# ML estimates

Crystal & Symmetry & System & Functional & Remark & Result \\
\hline
C$_{11}$H$_{19}$NO$_8$ & P6$_3$22 & - & ML-r2SCAN, quasi-harmonic to first order & - & mean linear thermal expansion coefficient at 300 K from r2SCAN 21.8 ×10⁻⁶ K⁻¹ \\
Ga6Ge6As4Se19 & P4/nbm & (201) surface & ML-r2SCAN+rVV10 & - & surface energy per unit area 0.46 J/m2 \\
MoZrC$_2$ & C2/m & (101) slab & ML-r2SCAN & - & work function 3.51 eV \\
Mo$_2$AlS$_4$ & C2/c & - & ML-HSE06 & - & optical dielectric constant 11.3 \\
SrGe2O5 & Cc & - & ML-r2SCAN & - & E$_f$ -2.24 eV atom⁻¹ \\
ZnMg$_2$As$_2$O$_8$ & R-3 & - & ML-r2SCAN & without LO-TO splitting & highest Γ-point phonon frequency 892 1/cm \\
Pt$_3$Te$_4$(0001) on a SiC(110) [F-43m] substrate & - & - & ML-r2SCAN+rVV10 with HSE06 band edges & this method failed a lab check & Schottky barrier height for electrons 0.59 eV \\
InTlTe & P2$_1$/c & - & ML-r2SCAN & - & E$_f$ -0.31 eV atom⁻¹ \\
Rb$_3$AcAs$_2$O$_8$ & P-3m1 & - & ML-r2SCAN & - & CBM effective mass 0.45 m_0 \\
Ta$_6$Sr$_5$O$_{20}$ & Cm & (201) slab, from the bulk band edges & ML-r2SCAN+rVV10 & - & VBM depth below vacuum 6.21 eV \\
MgCdSn2As4 & I-4 & Cd vacancy, in the growth that favours it most & ML-r2SCAN+rVV10 with HSE06 band edges & further charges may be stable & defect formation enthalpy with the Fermi energy at midgap 2.00 eV \\
junction between Ba$_{0.5}$Sr$_{0.5}$TiO$_3$ and BaZr$_{0.25}$Ti$_{0.75}$O$_3$ grown on K$_{0.5}$Ag$_{0.5}$TaO$_3$(001) & - & - & an ML model of a dielectric-dependent hybrid + SOC & this method failed a lab check & conduction band discontinuity ΔE$_c$ (positive if higher in BaZr$_{0.25}$Ti$_{0.75}$O$_3$) -0.11 eV \\